Surrogate-model predictions

Formula & Functional & Separation work [J/m2] \\
\hline
Fm-3m LaS(100) on Fd-3m LiGa(110) & ML-estimated r²SCAN+rVV10 & 1.1 \\
tetragonal Bi2O2Se (103) covered by cubic TiCoSb (110) & ML-estimated r²SCAN+rVV10 & 1.8 \\